Crystal	Functional	Remark	Effective work function [eV]
film of crystalline OsRh on a-HfO2	ML-r2SCAN	a learned potential made the glass; this method failed a lab check	4.8